Estimated by a model fitted to DFT

According to estimated r²SCAN+rVV10, the Tc(101̄0)/Ta(110) interface has an interfacial work of separation of 5.52 J/m2. According to estimated r²SCAN+rVV10, the ZrRu(111)/Ga(111) interface has an interfacial work of separation of 4.16 J/m2. At the estimated r²SCAN+rVV10 level, the Pt(111)/YGa₂(112̄0) interface shows an interfacial work of separation of 4.19 J/m2. According to estimated r²SCAN+rVV10, the Au(111)/YZn(100) interface has an interfacial work of separation of 3.54 J/m2.